Estimated by a model fitted to DFT

At the ML-HSE06 level, Li in an interstitial position adjacent to Cu in an interstitial position (Li_i–Cu_i) in Si shows a binding energy (positive if they attract) (Cu_i(+1) + Li_i(+1) → Cu_i–Li_i(+2)) of -0.23 eV.
At the ML-predicted HSE06 level, K in an interstitial position adjacent to interstitial C (K_i–C_i) in 4H-SiC shows a binding energy (positive if they attract) (C_i(0) + K_i(+1) → C_i–K_i(+1)) of 0.65 eV.